{"compound": "Hf6Sn2Hg", "space_group": "I4/mmm", "method": "ML-DFT-r2SCAN", "ω_p [eV]": 3.36}
{"compound": "Ru2Ir", "space_group": "P63/mmc", "system": "(10-11) surface", "method": "ML-DFT-r2SCAN", "workfunction [eV]": 4.93}
{"compound": "CN4Ti2", "space_group": "P-3m1", "method": "ML-DFT-HSE06", "high-frequency relative permittivity": 7.09}
{"compound": "C4H4CdN4O6", "space_group": "Pmna", "method": "ML-r²SCAN+rVV10", "hole effective mass m_h* [m₀]": 8.2}
{"compound": "Cs2F12Ga3Na", "space_group": "R-3m", "method": "ML-DFT-r2SCAN", "hole effective mass m_h* [m₀]": 17.0}
{"compound": "Zn(0001) on PtSi(011) (MnP structure)", "method": "ML-r²SCAN+rVV10", "remark": "this method failed a lab check", "separation work [J/m^2]": 1.61}
{"compound": "AlCrO6Sr3", "space_group": "R-3c", "system": "neutral aluminum-site vacancy (VAl), Al-rich", "method": "ML-r²SCAN+U", "formation energy E_f [eV]": 8.20}
{"compound": "GeTe8V4", "space_group": "F-43m", "method": "ML-DFT-r2SCAN", "direction-averaged coefficient of linear thermal expansion (CLTE) at 300 K [ppm/°C]": 13.2}
{"compound": "La3OPSb", "space_group": "P21/m", "method": "ML-DFT-HSE06", "predicted energy band gap [eV]": 0.00}
{"compound": "Ti9Se2(010) [Pbam]/RbLaS2(0001) [R-3m] interface", "method": "ML-r²SCAN+rVV10", "remark": "this method failed a lab check", "ideal work of separation (W_sep) [J/m^2]": 0.26}
{"compound": "Pt3Ag2Au", "space_group": "P-3m1", "method": "ML-DFT-r2SCAN", "room-temperature resistivity [μΩ·cm]": 4.30}
{"compound": "Fe14Mg3O24", "space_group": "Cm", "system": "lithium atom occupying a magnesium lattice site (LiMg)", "method": "ML-r²SCAN with HSE06 band edges", "remark": "further charges may be stable", "(0/−) level relative to the valence band maximum [eV]": 0.68}
{"compound": "Hf4Ni5Sn4", "space_group": "P-43m", "method": "ML-DFT-r2SCAN", "shear modulus G [GPa]": 77}
{"compound": "As2MnO8Sr", "space_group": "C2/m", "method": "ML-DFT-HSE06", "high-frequency relative permittivity": 3.70}
{"compound": "β-Al0.25Ga1.75O3/β-Al1.25In0.25Ga0.5O3, strained to β-Al0.25In0.25Ga1.5O3 (010)", "method": "an ML model of a dielectric-dependent hybrid+SOC", "remark": "this method failed a lab check", "E_v(β-Al0.25Ga1.75O3) - E_v(β-Al1.25In0.25Ga0.5O3) [eV]": 0.19}
{"compound": "crystalline CaNbN2 on a-ZrO2, interfacial oxygen 2 nm⁻²", "method": "ML-DFT-r2SCAN", "remark": "a learned potential made the glass", "work of separation W_sep without relaxation [J/m^2]": 3.76}
{"compound": "a-Al0.13N0.17Te0.7", "method": "ML-r²SCAN+D3", "remark": "a learned potential made the glass", "formation energy E_f [eV per atom]": -0.20}
{"compound": "Sc4P3Se", "space_group": "Cmmm", "method": "ML-DFT-HSE06", "predicted energy band gap [eV]": 0.00}
{"compound": "Ba2Nb5O9(001) [P4/mmm]/Mo3B2(100) [P4/mbm] interface", "method": "ML-r²SCAN+rVV10", "remark": "this method failed a lab check", "ideal work of separation (W_sep) [J/m^2]": 2.60}
{"compound": "Al2GeSb2 (0 1 0) surface", "space_group": "Pmn21", "method": "ML-DFT-r2SCAN", "*CH3 adsorption energy ΔE from r2SCAN [eV]": 0.56}
{"compound": "AgBaDyTe3 (1 1 0) surface", "space_group": "Cmcm", "method": "ML-r²SCAN+rVV10", "surface energy [J/m^2]": 0.61}
{"compound": "Ag3SrZn2 (0 0 1) surface", "space_group": "Cmcm", "method": "ML-r²SCAN+rVV10", "surface energy [J/m^2]": 1.03}
{"compound": "B3N6NaTh2", "space_group": "P-1", "method": "ML-TASK", "predicted energy band gap [eV]": 3.29}
{"compound": "AgAlLa2S5", "space_group": "Cmc21", "system": "sulfur-site vacancy (VS)", "method": "ML-r²SCAN+rVV10 with HSE06 band edges", "remark": "further charges may be stable", "(0/−) level relative to the valence band maximum [eV]": 2.00}